Estimates, from a fitted model

# ML-estimated formation enthalpy [eV/atom]; ML-estimated Debye temperature θ_D [K]; ML-estimated modulus of elasticity [gigapascals]; ML-estimated volume modulus [GPa]; ML-estimated coefficient of thermal expansion [ppm/K]
FeMn$_{1.9}$S$_{0.01}$O$_{3.99}$ = -1.9, 480, 140, 160, 9.1
Ge8Mn4Y = -0.27, 400, 166, 100, 15.7
MoZnO$_3$ = -1.9, 480, 187, 180, 8.3
BaY$_{0.01}$B$_{7.99}$O$_{13}$ = -2.8, 510, 86, 53, 15.2
trititanium tetranitride (Ti$_3$N$_4$) = -1.6, 770, 372, 250, 8.9
Co$_{0.97}$Ni$_{0.03}$S$_{0.89}$ = -0.51, 430, 149, 110, 11.7
FeLaS$_3$ = -1.6, 290, 84, 75, 14.1
Gd3S3Se3Sm = -2.2, 250, 84, 74, 12.1
TiSe3O8 = -1.5, 340, 69, 32, 17.9
FeW = 0.05, 380, 311, 290, 8.1
Pt$_3$Pd = -0.01, 250, 173, 260, 9.5
Bi4O7Sn = -1.3, 260, 92, 73, 10.9
Ag$_2$CoSO$_5$ = -1.1, 250, 50, 68, 13.3
SiNi$_2$Sn$_4$Pd = -0.34, 260, 113, 110, 14.4
OsAg$_6$Al$_2$F$_{16}$ = -2.2, 240, 50.1, 59, 18.5
HgTe2Se3O11 = -0.9, 220, 43.9, 34, 20.1
TlF$_5$ = -1.3, 190, 30.9, 19, 26.5
TbRbCs$_2$C$_3$F$_9$ = -2.6, 180, 21.9, 21, 27.2
Pd5Co = -0.03, 300, 169, 190, 13.6
V5Mo = -0.06, 390, 132, 180, 8.2
Ba2Gd(BO3)2Br = -3.2, 310, 77, 68, 13.5
Mn$_{13}$Rh = -0.08, 420, 187, 120, 17.8
BrPr$_3$O$_4$ = -3.6, 310, 104, 90, 13.0
Sn$_2$Mg = -0.14, 200, 43.7, 42, 21.2